Machine-learning estimates for materials that may not exist

We ran ML-r2SCAN with hybrid band edges on an a-Sn₀.₆Si₀.₄O₂ gate dielectric on GaN (remark: a learned potential made the glass; this method failed a lab check) and found that its CBO (Sn₀.₆Si₀.₄O₂ − GaN) is -0.09 eV. We ran ML-r2SCAN with hybrid band edges on an a-Al₂Zn₂O₅ gate dielectric on GaN (remark: a learned potential made the glass; this method failed a lab check) and found that its CBO (Al₂Zn₂O₅ − GaN) is 1.02 eV. We ran ML-r2SCAN with hybrid band edges on amorphous Ti2Tm2O7 on monolayer MoS2 (remark: a learned potential made the glass; this method failed a lab check; 4f levels left out) and found that its CBO (Ti₂Tm₂O₇ − MoS₂) is 1.86 eV. When amorphous Bi0.9Lu0.1O1.5 on 4H-SiC is calculated with ML-r2SCAN with hybrid band edges (remark: a learned potential made the glass; this method failed a lab check), the CBO (Bi₀.₉Lu₀.₁O₁.₅ − 4H-SiC) is -0.75 eV. When an a-Al₀.₈Ga₀.₂O₁.₂₉N₀.₁₄ gate dielectric on 1L WS₂ is calculated with ML-r2SCAN with hybrid band edges (remark: a learned potential made the glass; this method failed a lab check), the CBO (Al₀.₈Ga₀.₂O₁.₂₉N₀.₁₄ − WS₂) is 1.15 eV. We ran ML-r2SCAN with hybrid band edges on an a-B₀.₅Ti₀.₅O₁.₂₇N₀.₃₂ gate dielectric on GaN (remark: a learned potential made the glass; this method failed a lab check) and found that its CBO (B₀.₅Ti₀.₅O₁.₂₇N₀.₃₂ − GaN) is 1.11 eV. We ran ML-r2SCAN with hybrid band edges on an a-Hf₀.₅Sc₀.₅O₁.₅N₀.₁₇ gate dielectric on SiGe₃ (remark: a learned potential made the glass; this method failed a lab check) and found that its CBO (Hf₀.₅Sc₀.₅O₁.₅N₀.₁₇ − SiGe₃) is 2.11 eV. When an a-Ti₀.₈Sc₀.₂O₁.₃₈N₀.₃₅ gate dielectric on SiGe₃ is calculated with ML-r2SCAN with hybrid band edges (remark: a learned potential made the glass; this method failed a lab check), the CBO (Ti₀.₈Sc₀.₂O₁.₃₈N₀.₃₅ − SiGe₃) is 0.61 eV. When amorphous Ge2Ga2O7 on 4H-SiC is calculated with ML-r2SCAN with hybrid band edges (remark: a learned potential made the glass; this method failed a lab check), the CBO (Ge₂Ga₂O₇ − 4H-SiC) is -0.52 eV. When an a-Si₀.₈Tb₀.₂O₁.₉ gate dielectric on InAlAs₂ is calculated with ML-r2SCAN with hybrid band edges (remark: a learned potential made the glass; this method failed a lab check; 4f levels left out), the CBO (Si₀.₈Tb₀.₂O₁.₉ − InAlAs₂) is 2.94 eV. We ran ML-r2SCAN with hybrid band edges on an a-Ga₀.₈Zr₀.₂O₁.₆ gate dielectric on 4H-SiC (remark: a learned potential made the glass; this method failed a lab check) and found that its CBO (Ga₀.₈Zr₀.₂O₁.₆ − 4H-SiC) is -0.51 eV. When amorphous Si0.6Pr0.4O1.8 on 4H-SiC is calculated with ML-r2SCAN with hybrid band edges (remark: a learned potential made the glass; this method failed a lab check; 4f levels left out), the CBO (Si₀.₆Pr₀.₄O₁.₈ − 4H-SiC) is 1.91 eV. When an a-Tm₀.₈Al₀.₂O₁.₅ gate dielectric on GaN is calculated with ML-r2SCAN with hybrid band edges (remark: a learned potential made the glass; this method failed a lab check; 4f levels left out), the CBO (Tm₀.₈Al₀.₂O₁.₅ − GaN) is 1.61 eV. When an a-Al₀.₉Sr₀.₁Se₁.₄₅ gate dielectric on GaN is calculated with ML-r2SCAN with hybrid band edges (remark: a learned potential made the glass; this method failed a lab check), the CBO (Al₀.₉Sr₀.₁Se₁.₄₅ − GaN) is 1.69 eV. When amorphous Ca0.7Nb0.3O1.45 on SiGe is calculated with ML-r2SCAN with hybrid band edges (remark: a learned potential made the glass; this method failed a lab check), the CBO (Ca₀.₇Nb₀.₃O₁.₄₅ − SiGe) is 1.53 eV. We ran ML-r2SCAN with hybrid band edges on an a-Sm₀.₉Mg₀.₁O₁.₀₅N₀.₂₆ gate dielectric on 1L MoS₂ (remark: a learned potential made the glass; this method failed a lab check; 4f levels left out) and found that its CBO (Sm₀.₉Mg₀.₁O₁.₀₅N₀.₂₆ − MoS₂) is 2.58 eV. When an a-Ga₀.₉Al₀.₁Se₁.₀₉N₀.₂₇ gate dielectric on GaN is calculated with ML-r2SCAN with hybrid band edges (remark: a learned potential made the glass; this method failed a lab check), the CBO (Ga₀.₉Al₀.₁Se₁.₀₉N₀.₂₇ − GaN) is 0.76 eV. When an a-Zr₀.₉Y₀.₁O₁.₉₅ gate dielectric on InP is calculated with ML-r2SCAN with hybrid band edges (remark: a learned potential made the glass; this method failed a lab check), the CBO (Zr₀.₉Y₀.₁O₁.₉₅ − InP) is 2.13 eV. We ran ML-r2SCAN with hybrid band edges on an a-Al₀.₇La₀.₃O₀.₉₁N₀.₃₉ gate dielectric on GaN (remark: a learned potential made the glass; this method failed a lab check) and found that its CBO (Al₀.₇La₀.₃O₀.₉₁N₀.₃₉ − GaN) is 1.67 eV. When an a-Hf₂O₅ gate dielectric on 1L WSe₂ is calculated with ML-r2SCAN with hybrid band edges (remark: a learned potential made the glass; this method failed a lab check), the CBO (Hf₂O₅ − WSe₂) is 1.35 eV. We ran ML-r2SCAN with hybrid band edges on an a-Zn₀.₉Sc₀.₁O₁.₀₅ gate dielectric on GaAs (remark: a learned potential made the glass; this method failed a lab check) and found that its CBO (Zn₀.₉Sc₀.₁O₁.₀₅ − GaAs) is -0.33 eV. When amorphous Sc1O1.09N0.27 on 4H-SiC is calculated with ML-r2SCAN with hybrid band edges (remark: a learned potential made the glass; this method failed a lab check), the CBO (Sc₁O₁.₀₉N₀.₂₇ − 4H-SiC) is 0.17 eV. We ran ML-r2SCAN with hybrid band edges on an a-ErTaO₄ gate dielectric on 1L WSe₂ (remark: a learned potential made the glass; this method failed a lab check; 4f levels left out) and found that its CBO (ErTaO₄ − WSe₂) is 1.33 eV. We ran ML-r2SCAN with hybrid band edges on an a-SiO₀.₄₄N₁.₀₄ gate dielectric on GaN (remark: a learned potential made the glass; this method failed a lab check) and found that its CBO (Si₁O₀.₄₄N₁.₀₄ − GaN) is 2.63 eV.